The following values are all machine-learning estimates of the named functional's results, rather than calculations or measurements. Some random noise has been added.

For an In-for-Al substitution neighboring an interstitial Cr atom in rhombohedral perovskite lanthanum aluminate, we find the surrogate DFT-HSE06 complex binding energy (neutral defects, positive if bound) to be 0.81 eV.
With exchange and correlation described by surrogate DFT-HSE06, the pair stabilization energy (energy saved by combining two neutral defects into a neutral complex) for a single Mn adatom and a single Co atom replacing W side by side in 1L WSe2 is 3.8 eV.
With the surrogate DFT-HSE06 functional, the binding energy (positive if bound) for neutral defects for the Te–Ta complex (Te_P–Taᵢ) in InP (indium monophosphide) works out to -0.7 eV.
According to surrogate DFT-HSE06, the binding energy (energy released on pairing) for neutral defects for interstitial Al next to interstitial Sc in Si2N2O (Cmc21) equals about 1.5 eV.
For a single H atom replacing S adjacent to the P_S substitutional defect in 1L WS2 (remark: all defects neutral), the binding energy expected from surrogate DFT-HSE06 is 1.52 eV.
The table lists the surrogate DFT-HSE06 E_bind (neutral defects, > 0 is attractive) for a defect pair of Au replacing Ga and vanadium replacing Ga in IGZO (InGaZnO4) (P2/m, ordered mixed crystal) as 3.11 eV.
System: S occupying one Se site directly beside an added Au atom on top of the layer in 1L WSe2; functional: surrogate DFT-HSE06; binding energy (drop in energy from two distant neutral defects to one neutral pair): about 0.5 eV.
